{"compound": "Ca2Al2InAs3Os", "space_group": "P4/nmm", "method": "ML-DFT-r2SCAN", "ρλ product along the least favorable axis [×10⁻¹⁶ Ω m²]": 258}
{"compound": "Si6Hf3In", "space_group": "P21/m, monoclinic", "method": "ML-DFT-r2SCAN", "ρλ product along the least favorable axis [×10⁻¹⁶ Ω m²]": 66}